We used a machine-learned model to estimate what the named method would give for every value below; these are not calculations or measurements. Some random noise has been added.

The estimated DFT-HSE06 result for the neutral-interstitial binding energy of a monovacancy with four S substituted in its first shell in diamond cubic Si (Fd-3m) after capturing an interstitial Fe atom is 1.3 eV.
Our estimated DFT-HSE06 estimate of the pairing energy for neutral defects (positive if bound) for Mn_{Si}-S_{Si} in diamond cubic silicon (#227) is 2.6 eV.
For the binding energy (positive if they attract) (between neutral defects) for vanadium replacing Si complexed with a Mn interstitial in zinc-blende SiGe (an ordered alloy), the estimated DFT-HSE06 value is 1.8 eV.
The short answer is that the estimated DFT-HSE06 total binding energy (fully separated minus clustered, neutral charge states throughout) for a single S2Ge2V defect in Si is 6.6 eV.
If estimated DFT-HSE06 is used for a dopant-vacancy complex of composition C2N2V in diamond-cubic germanium (Fd$\bar{3}$m, cubic) (remark: all defects neutral), the resulting total binding energy is 4.17 eV.
Estimated DFT-HSE06 | the gallium-calcium pair (Ga_{Si}–Ca_{Si}) in Si | binding energy (positive means attraction) for neutral pair from neutral constituents | 1.06 eV
In this work, the Eb (positive means attraction) for neutral pair from neutral constituents for Pd on Si's site next to Sr on Si's site in zinc-blende SiGe (F-43m, an ordered alloy) at the estimated DFT-HSE06 level is about 0.8 eV.
This section concerns the defect in diamond cubic silicon (Fd-3m, cubic) made by adding an interstitial Cl atom to a monovacancy with four B substituted in its first shell, whose interstitial binding energy (relative to the existing neutral cluster and a distant neutral interstitial, positive if bound) in estimated DFT-HSE06 is 5.0 eV.
With estimated DFT-HSE06, the binding energy Eb (neutral pair from neutral constituents, > 0 is attractive) for the (Fe_{Si}–Cd_{Si}) defect complex in Si (silicon) is 0.1 eV.
With the estimated DFT-HSE06 functional, the binding energy (> 0 is attractive) for neutral pair from neutral constituents for a S interstitial next to a F-on-Ge substitution in zinc-blende GeSi (No. 216, chemically ordered alloy) works out to 3.5 eV.
The entry for H on Ge's site next to Re on Si's site in zinc-blende SiGe (F-43m, an ordered alloy) records the estimated DFT-HSE06 binding energy (energy released on pairing) for neutral pair from neutral constituents as about 2.74 eV.
For a complex of substitutional Ba and the Hf interstitial in diamond cubic silicon, the estimated DFT-HSE06 binding energy (positive if they attract) (between neutral defects) is 2.6 eV.
The short answer is that the estimated DFT-HSE06 total cluster binding energy for a vacancy decorated with one Sb and one B on adjacent substitutional sites in silicon (Si) (remark: all defects neutral) is 2.4 eV.
In the estimated DFT-HSE06 description of a defect pair of F on a lattice site and Sb on a lattice site in Ge, the binding energy (positive if they attract) (between neutral defects) is about 1.0 eV.
What does estimated DFT-HSE06 give for the binding energy Eb (neutral pair from neutral constituents, positive if bound) of a defect pair of interstitial N and substitutional Nb on the Si site (N_i–Nb_Si) in zinc blende SiGe (an ordered alloy)? 2.5 eV.
